Machine-learning estimates:

ML-DFT-r2SCAN predicts that the aluminum silver gold oxide Al3Ag3Au7O7 (space group P1) has a K0 of 135 GPa.